Rough figures, taken from calculations and perturbed at random.

What does approximate r²SCAN+rVV10 give for the unrelaxed work of separation of the single-layer GeSe/Mo(100) interface (remark: the sheet didn't stay whole)? 4.83 J/m².
System: a Si atom occupying an As lattice site adjacent to a H interstitial defect in zinc-blende GaAs (F-43m); functional: approximate HSE06; binding energy (positive if they attract) (between neutral defects): 1.88 eV.
Using approximate HSE06, we find that the migration barrier (along [0 0 1]) for Mnᵢ migration in GeO₂ (P4₂/mnm, rutile, q=+3, unpaired electrons: 4) is 1.08 eV.
Based on approximate r²SCAN+rVV10 with HSE06 band edges, the valence offset (film less substrate) for a Ba₂PbO₄(001)/hexagonal BN(0001) junction is estimated at 1.7 eV.
For a system consisting of a C atom occupying an O lattice site adjacent to a Mg atom occupying a Ga lattice site in β-Ga₂O₃ (remark: C_O–Mg_Ga(+5) has rearranged away from the named sites; C_O–Mg_Ga(+5) may not be converged; the host may rearrange around C_O–Mg_Ga(+5); C_O(+5) may not be converged), the approximate HSE06 binding energy (positive if they attract) (C_O(+5) + Mg_Ga(0) → C_O–Mg_Ga(+5)) is about 3.92 eV.
System: sample 1 of the contact of amorphous Ti₀.₆₂(Si,Ge)0.38 on Si₀.₅Ge₀.₅ with Ge replaced by B at plane 3, site 3 (2 Ge and 2 Si neighbours); functional: approximate HSE06+SOC; shift of the electron barrier: about 0.6 eV.
The approximate r²SCAN transition level above valence band (-1/-2) for a F monovacancy adjacent to a F monovacancy in cubic CaF₂ (remark: at or just beyond a band edge in HSE06) is 8.68 eV.
Evaluating the binding energy (positive if they attract) (between neutral defects) for a N atom occupying an O lattice site adjacent to a N atom occupying an O lattice site in C-type Y₂O₃ with approximate HSE06 gives 1.60 eV.
